Learned estimates of DFT results for real and hypothetical materials.

Ti2AlN/AlSb(110) interface by ML-r²SCAN => interfacial energy 0.44 J/m2
Ta2Ni on c-BN(110) by ML-r²SCAN => interfacial energy 3.65 J/m2
Sm/6H-SiC(0001) interface by ML-r²SCAN => interfacial energy 0.91 J/m2
Pd2As on Si(110) by ML-r²SCAN => interfacial energy -0.24 J/m2
InBi on 3C-SiC(110) by ML-r²SCAN => interfacial energy 2.18 J/m2
NbNi3/SiGe(110) interface by ML-r²SCAN => interfacial energy 0.36 J/m2
Ti3Pt/CdZnTe2(001) interface by ML-r²SCAN => interfacial energy 0.43 J/m2
Hf5Sn3 on Si(001), with segregated Bi by ML-r²SCAN => interfacial energy 0.60 J/m2